Estimates for ideal, clean interfaces

Q: What does ML-estimated r²SCAN+rVV10 give for P4/nmm LiOH(001) on Fm-3m SrO(100)?
A: The work of separation is 0.78 J/m².

Task: estimate the ML-estimated r²SCAN+rVV10 result for a P2₁2₁2 Pd₇Se₄(010)/Pm-3n Nb₃Au(100) junction.
Answer: work of separation 3.86 J/m²

Q: What does ML-estimated r²SCAN+rVV10 give for a Pm-3m MgAu(111)/Fm-3m Rh(111) junction?
A: The work of separation is 3.05 J/m².

Task: estimate the ML-estimated r²SCAN+rVV10 result for a Cmcm SrSn(111)/P6/mmm ThNi₂(10-11) junction.
Answer: work of separation 1.57 J/m²